Calculated results with some random noise added

At the approximate hybrid DFT (HSE06) level, the (Lu_Hf–Ti_Hf) defect complex in monoclinic HfO2 shows a (0/+) level relative to the valence band maximum of 0.46 eV.